Machine-learning estimates, not calculations

Formula; Theory; Remark; Work of separation [J/m²]
Fm-3m NdTe(100) on I-42m Cu2HgSiTe4(001); estimated r2SCAN+rVV10; this method failed a lab check: work of separation; 0.93
orthorhombic SrRuO3(010)/orthorhombic Na3AgO2(001); estimated r2SCAN+rVV10; this method failed a lab check: work of separation; 1.98
half-Heusler LiZnN(110)/HfO2(001) [Pbca]; estimated r2SCAN+rVV10; -; 1.7
cubic LuMg(111)/InSe(0001) [P63/mmc]; estimated r2SCAN+rVV10; this method failed a lab check: work of separation; 2.24